ML-DFT-r2SCAN predicts that a pair of Ca_Sn and Sn_Ca antisite defects in cubic Ca19Sn8N7 (space group Fm-3m, #225) (charge: 0) has an energy to exchange two nearby atoms of 3.76 eV.